Properties predicted by machine learning for known or invented materials

[ML-r²SCAN+U] monoclinic MoLa2SrO6 (P21/c): maximum on-site magnetic moment = 1.11 μB
[ML-HSEsol] rhombohedral Cr3Mg3O8 (R-3m): maximum on-site magnetic moment = 2.36 μB
[ML-r²SCAN] tetragonal BeNi3 (I4/mmm): maximum on-site magnetic moment = 0.55 μB
[ML-r²SCAN+rVV10] cubic InGd3O6 (Ia-3): maximum on-site magnetic moment = 6.9 μB
[ML-r²SCAN+U] K2Fe3F8 (P4332): maximum on-site magnetic moment = 3.55 μB
[ML-rev-vdW-DF2] rhombohedral NpCsI6 (R-3m): maximum on-site magnetic moment = 2.70 μB
[ML-r²SCAN] hexagonal In5Al14MnGe4 (P63/m): maximum on-site magnetic moment = 3.05 μB
[ML-r²SCAN+U] orthorhombic Ac8Cr7O32S (I222): maximum on-site magnetic moment = 1.03 μB